Li2CaNb4O8 (P2/m)
functional: ML-DFT-r2SCAN
effective mass (holes): 0.74 m_0

K₃Cu₃Sb₂ (R3̄m, no. 166), Ba-on-K substitution (Ba_K)
functional: an ML model of the study of a defect (r2SCAN, against HSE06's band edges, with one trapped carrier's self-interaction removed)
remark: further charges may be stable
defect formation energy E_f (EF at midgap, most favorable chemical potentials): 0.54 eV

CoCrTeO₆ (P4₂nm, no. 102)
functional: ML-r2SCAN+U
effective mass (holes): 7.5 m_0

Cr₃Fe₅Co (R3, no. 146)
functional: ML-r2SCANh
estimated VBM–CBM gap: 0.00 eV

a-Sb₁₇La₁₀Se₅₆Te₁₇
functional: ML-r2SCAN+rVV10
remark: a learned potential made the glass
formation energy E_f: -0.37 eV atom⁻¹

YAlO3/BiScO3 on SrZr0.75Ge0.25O3(001)
functional: an ML model of a dielectric-dependent hybrid+SOC
remark: this method failed a lab check
CBO (BiScO₃ − YAlO₃): -2.12 eV

CdSiAsP (Cc, no. 9), Al-on-Si substitution (Al_Si)
functional: ML-DFT-HSE06
remark: further charges may be stable
E(0/1-) - E_VBM: 0.01 eV

amorphous 69Nb₂O₅–31Ta₂O₅ (mol%)
functional: ML-r2SCAN+rVV10
remark: a learned potential made the glass
Young modulus: 71 GPa

(100) Li₉Cr₁₂Fe₃O₂₈ surface (P1̄, no. 2), from the bulk band edges
functional: ML-DFT-HSE06
ionization potential: 4.82 eV

amorphous 63SiO₂–37MgO (mol%)
functional: an ML model of a learned potential
mass density (ρ): 2.46 g cm⁻³

ordered SiTe₁.₅Se₁.₅Rh (P1, no. 1)
functional: ML-r2SCAN and r2SCAN+rVV10
ε(0): 14.1

LaFeCo4 (P-6m2), neutral Fe vacancy, Fe-rich
functional: ML-DFT-r2SCAN
formation enthalpy: 1.36 eV

film of cubic RbF(100) on tetragonal Pb₂ZrTiO₆(100) [perovskite (110)]
functional: ML-r2SCAN+rVV10 with HSE06 band edges
VBO (RbF − Pb₂ZrTiO₆): -3.52 eV

ordered K₀.₆Na₀.₄ZrAgTe₃ (P1̄, no. 2)
functional: ML-DFT-r2SCAN
E_f: -0.90 eV atom⁻¹

amorphous 43.9Sc₂O₃–56.1TiO₂ (mol%)
functional: ML-r2SCAN+rVV10
remark: a learned potential made the glass
formation energy E_f: -3.61 eV atom⁻¹

amorphous SiO₂/HfO₂ interface with 3.6×10¹⁴ promethium atoms per cm² added as an oxide layer
functional: ML-DFT-r2SCAN
remark: a learned potential made the glass; this method failed a lab check; the HfO2 is largely crystalline
ΔVT: -0.546 V

KSnBi (Imm2, no. 44)
functional: ML-HSE06+D3
remark: without LO-TO splitting
highest optical phonon frequency at Γ: 157 cm-1

Co₆₅B₂₅Zr₈Sc₂ amorphous alloy
functional: ML-DFT-r2SCAN
remark: a learned potential made the glass
formation energy E_f: -0.10 eV atom⁻¹

(110) Sc₃Fe₂N₅ surface (Pna2₁, no. 33)
functional: ML-DFT-r2SCAN
surface energy σ: 1.53 J m⁻²

a-B₃₀H₃₁C₃₉ (ρ = 2.098 g/cm³)
functional: ML-r2SCAN+rVV10
remark: a learned potential made the glass
formation energy E_f: 0.25 eV atom⁻¹

P-4m2 Ga2AsP(112) [zincblende (110)] on Fm-3m RbCl(100)
functional: ML-r2SCAN+rVV10
remark: this method failed a lab check
ideal work of separation: 0.20 J m⁻²

(2̄11) Ba₂GaSi surface (P1, no. 1)
functional: ML-DFT-r2SCAN
energy of nitrogen adsorption with the regularized-restored SCAN (r²SCAN) functional: -1.10 eV

gadolinium aluminium garnet (Ia3̄d, no. 230)
functional: ML-DFT-r2SCAN
isotopically pure average lattice thermal conductivity at room temperature (r2SCAN, BTE): 8.8 W/(m·K)

elemental tin (I4₁/amd, no. 141), dilute Ti impurity
functional: ML-DFT-r2SCAN
solution energy relative to the elemental solute: 0.63 eV